Machine-learning estimates for known or invented materials.

Compound; Symmetry; Functional; Static relative permittivity
rhombohedral In2 O5 Zn2; R3m, rhombohedral; ML-r2SCAN; 13
trigonal Ba1 Cd1 Se2; P3m1, trigonal; ML-r2SCAN+rVV10; 12
Cu2CdSiSe3S; Cm; ML-r2SCAN; 11
orthorhombic Ca1 In2 O3 S1; Imm2, orthorhombic; ML-r2SCANh; 11
triclinic Cs7 Hg6 S23 Sb9; P-1, triclinic; ML-r2SCAN+rVV10; 17
monoclinic O12 P4 Rb1 Y1; P21/c, monoclinic; ML-r2SCAN+U, with PBEsol+U's ε∞; 7
monoclinic Ca1 Cr1 O6 V1 Y1; Pc, monoclinic; ML-r2SCAN+U, with HSE06's ε∞; 24
Cd3Po2S; Cc; ML-r2SCANh; 12
Ba3VO5; P4/ncc; ML-HSE06; 20
monoclinic Cu12 Ga1 Na1 O16 Rb1 Sc1; C2/c, monoclinic; ML-r2SCAN+U and HSE06; 10
orthorhombic C3 Na3 O9 Tb1; Ama2, orthorhombic; ML-r2SCAN and HSE06; 7
orthorhombic Hg1 I4 O8 Pb3 Sb4; Cmcm, orthorhombic; ML-r2SCAN0; 25